ML estimates for possibly hypothetical materials (not first-principles results)

ML-r2SCAN predicts that NbZr5C5 (space group P1) has a ρ(300 K) of 36.8 uOhm cm.
ML-PBEsol predicts that Ga1 N1 Nb3 (space group Pm3̄m) has a ρ(300 K) of 50 uOhm cm.
ML-r2SCAN predicts that Ga1 Ru1 (space group Pm3̄m) has a ρ(300 K) of 9.5 uOhm cm.
ML-r2SCAN gives TaSi (space group P213) a ρ(300 K) of 18.0 uOhm cm.
ML-r2SCAN gives Ga3 Ru1 Sr4 (space group I4₁/amd) a ρ(300 K) of 97 uOhm cm.
ML-r2SCAN gives Ir1 Se1 (space group P2/m) a ρ(300 K) of 23.9 uOhm cm.
ML-PBEsol predicts that Ag9 Ba6 Ta20 (space group Pbcn) has a ρ(300 K) of 105 uOhm cm.
ML-r2SCAN gives Ga2 In3 N5 Sc5 (space group P1) a ρ(300 K) of 27.4 uOhm cm.
ML-r2SCAN gives Ga2 Mg1 Ni2 (space group P4/mbm) a ρ(300 K) of 12.3 uOhm cm.
ML-r2SCAN predicts that Ge1 Rh7 (space group Fm3̄m) has a ρ(300 K) of 12.6 uOhm cm.
ML-r2SCAN predicts that LaSc6Ag8Sn2 (space group P63/mmc) has a ρ(300 K) of 87 uOhm cm.
ML-r2SCAN gives Sc5Co4Rh (space group P4/mmm) a ρ(300 K) of 8.4 uOhm cm.
ML-r2SCAN gives Cu8 O40 Ti15 W1 (space group P1) a ρ(300 K) of 148 uOhm cm.
ML-PBEsol with spin–orbit coupling gives Mo1 Pd4 Te4 V1 (space group P1̄) a ρ(300 K) of 134 uOhm cm.
ML-r2SCAN gives As1 Bi7 Cu16 O4 (space group P4̄m2) a ρ(300 K) of 42.5 uOhm cm.
ML-PBEsol gives Al5 Mn3 (space group I4/mmm) a ρ(300 K) of 25.9 uOhm cm.
ML-PBEsol predicts that Mo3Ge (space group Pm-3n) has a ρ(300 K) of 13.9 uOhm cm.
ML-PBEsol with spin–orbit coupling predicts that Hf1 Pd4 Ti3 (space group Cmmm) has a ρ(300 K) of 46.1 uOhm cm.
ML-r2SCAN gives Ge3 Ni1 (space group Pm3̄m) a ρ(300 K) of 15.0 uOhm cm.
ML-r2SCAN predicts that Mg3 Ru1 Sr3 U9 (space group Cc) has a ρ(300 K) of 201 uOhm cm.
ML-PBEsol with spin–orbit coupling gives Ba1 Ca1 Pd1 Zn1 (space group R3m) a ρ(300 K) of 29.4 uOhm cm.
ML-r2SCAN gives TaV2 (space group Fd-3m) a ρ(300 K) of 89 uOhm cm.
ML-PBEsol predicts that Ba10 S1 Sb5 Se1 (space group P1̄) has a ρ(300 K) of 193 uOhm cm.
ML-r2SCAN gives Ca1 Co4 Ga2 Ni13 (space group P2₁/m) a ρ(300 K) of 14.1 uOhm cm.
ML-r2SCAN predicts that Ag2 In16 Sb4 Y1 (space group Imm2) has a ρ(300 K) of 58 uOhm cm.
ML-r2SCAN predicts that Be1 Hf1 In1 (space group P6₃/mmc) has a ρ(300 K) of 20.9 uOhm cm.
ML-r2SCAN predicts that TaNbN2 (space group P4/mmm) has a ρ(300 K) of 19.2 uOhm cm.
ML-PBEsol with spin–orbit coupling gives Ni4 Pt3 Sn4 Te1 (space group P2₁3) a ρ(300 K) of 37.6 uOhm cm.
ML-r2SCAN gives O1 Sc1 (space group Fddd) a ρ(300 K) of 44.8 uOhm cm.
ML-r2SCAN gives YGa6Ge5Ir6Ru4 (space group R-3m) a ρ(300 K) of 29.1 uOhm cm.
ML-r2SCAN gives Mg1 Pd2 Sb1 (space group P6₃/mmc) a ρ(300 K) of 14.4 uOhm cm.
ML-r2SCAN predicts that Li1 Sc1 Sn1 (space group P4/nmm) has a ρ(300 K) of 55 uOhm cm.